compound & space group & method & remark & result \\
\hline
two-layer Au2Se3O10 slab & - & ML-r2SCAN+rVV10 & this method failed a lab check & interfacial work of separation 0.396 J m-2 \\
Hf5Ge4 (11-20) & P63/mcm & ML-DFT (r2SCAN) & - & work function 4.30 eV \\
PrCu6Si2Ge3Pt & R-3m & ML-DFT (r2SCAN) & - & compression modulus 125 GPa \\
a-Si0.87Ti0.13ON0.67 & - & ML-DFT (r2SCAN) & a learned potential made the glass & energy of formation -2.10 eV/atom \\